Approximate values from a learned model (not first-principles results):

## CuSrSbOSe2 (space group #11), N_O center
ML-r2SCAN with HSE06 band edges results
remark: further charges may be stable
(0/-) level relative to the valence band maximum: 0.03 eV